However they are worded, all statements below give machine-learned estimates of the named method's results, not calculations or measurements. Some random noise has been added.

The value we adopt for the ML-estimated r2SCAN work of separation of the Pb (111)/MoSi2 (001) boundary decorated with 1.11 ML of O (remark: not checked against measurements) is 1.0 J m-2.
Property: trap binding energy (last interstitial only, all species neutral, positive if trapped); system: the vacancy-centred SV cluster in diamond-cubic Ge (Fd-3m, #227) after capturing one B atom in an interstitial position; ML-estimated HSE06 value: 4.5 eV.
Within the ML-estimated HSE06 approximation, the binding energy Eb for neutral defects (energy cost of separating the pair) for a vanadium interstitial paired with a Cu-on-Si substitution in zinc-blende Si₀.₅Ge₀.₅ (an ordered alloy) takes the value 2.6 eV.
Q: What is the ML-estimated r2SCAN bulk-to-interface transfer energy (dopant energy at the best interface site minus that in the semiconductor) for one Au atom in an interstitial position located at the Si (001)/Pd2B boundary (remark: an idealized interface)? A: -2.2 eV.
